Surrogate-model predictions for possibly hypothetical materials

We ran ML-r2SCAN+rVV10 on a-Se43Te39Ge12B6 (remark: a learned potential made the glass) and found that its mass density (ρ) is 4.8 g/cm³.

We ran ML-r2SCAN+rVV10 on a-Se71As26Y3 (remark: a learned potential made the glass) and found that its mass density (ρ) is 4.4 g/cm³.

We ran ML-r2SCAN+rVV10 on a-Te66Ge19Si10Se5 (remark: a learned potential made the glass) and found that its mass density (ρ) is 5.0 g/cm³.

When amorphous Zn3Sb97 is calculated with ML-r2SCAN+rVV10 (remark: a learned potential made the glass), the mass density (ρ) is 6.1 g/cm³.

We ran ML-r2SCAN+rVV10 on a-TiO2-Ga2O3-La2O3 (molar ratio 69.3:27.5:3.3) (remark: a learned potential made the glass) and found that its mass density (ρ) is 4.5 g/cm³.

When a-Al84B14N2 is calculated with ML-DFT-r2SCAN (remark: a learned potential made the glass), the mass density (ρ) is 3.4 g/cm³.

We ran ML-r2SCAN+rVV10 on a-MgO-B2O3-SiO2-In2O3 (molar ratio 72:10.9:13.7:3.4) (remark: a learned potential made the glass) and found that its mass density (ρ) is 3.2 g/cm³.

When amorphous Al43Zn30In27 oxide is calculated with ML-r2SCAN+rVV10 (remark: a learned potential made the glass), the mass density (ρ) is 4.9 g/cm³.

When a-Se55Si19Ge14Sb12 is calculated with ML-r2SCAN+rVV10 (remark: a learned potential made the glass), the mass density (ρ) is 4.1 g/cm³.

We ran ML-r2SCAN+rVV10 on a-In2O3-SiO2-B2O3-Ga2O3 (molar ratio 47.5:36.1:13.1:3.3) (remark: a learned potential made the glass) and found that its mass density (ρ) is 5.2 g/cm³.

We ran ML-r2SCAN+rVV10 on amorphous Si75B25 oxynitride with 12% N (remark: a learned potential made the glass) and found that its mass density (ρ) is 2.2 g/cm³.

When a-Ta2O5-ZnO-TiO2 (15.7 mol% ZnO and 10.4 mol% TiO2, balance Ta2O5) is calculated with ML-r2SCAN+rVV10 (remark: a learned potential made the glass), the mass density (ρ) is 7.3 g/cm³.

We ran ML-r2SCAN+rVV10 on a-SiO2-BaO-TiO2-Ga2O3 (molar ratio 35.6:32.5:27.2:4.7) (remark: a learned potential made the glass) and found that its mass density (ρ) is 4.0 g/cm³.

When a-HfO2-Li2O (molar ratio 70.1:29.9) is calculated with ML-r2SCAN+rVV10 (remark: a learned potential made the glass), the mass density (ρ) is 7.3 g/cm³.

When a-In0.73Ga0.23Sn0.04O1.52 is calculated with ML-r2SCAN+rVV10 (remark: a learned potential made the glass), the mass density (ρ) is 6.6 g/cm³.

We ran ML-r2SCAN+rVV10 on a-ZrO2-Al2O3-SiO2 (molar ratio 61.1:19.8:19.2) (remark: a learned potential made the glass) and found that its mass density (ρ) is 4.3 g/cm³.